Estimates for ideal, clean interfaces

- film of WC (10-10) on NaBr (110): ML-predicted r2SCAN+rVV10 (remark: this method failed a lab check: work of separation) work of separation 0.4 J/m²
- film of YSi (010) on YNi2 (110): ML-predicted r2SCAN+rVV10 work of separation 2.7 J/m²
- film of MgB2 (10-10) on MgH2 (101): ML-predicted r2SCAN+rVV10 (remark: this method failed a lab check: work of separation) work of separation 3.1 J/m²
- film of YSF (10-10) on ZnGeAs2 (110): ML-predicted r2SCAN+rVV10 work of separation 0.7 J/m²
- PtSi (111)–Os (0001) interface: ML-predicted r2SCAN+rVV10 (remark: this method has passed no lab check, and failed one on pairs that react) work of separation 3.8 J/m²
- Cmcm ZrTe5(010) on P-3m1 Ge2As2Te5(0001): ML-predicted r2SCAN+rVV10 (remark: this method failed a lab check: work of separation) work of separation 0.2 J/m²
- film of TmAu (100) on CsS (101): ML-predicted r2SCAN+rVV10 (remark: this method failed a lab check: work of separation) work of separation 1 J/m²
- Pnma Pd3B(001) on R-3m CaCN2(01-12): ML-predicted r2SCAN+rVV10 (remark: this method failed a lab check: work of separation) work of separation 1.1 J/m²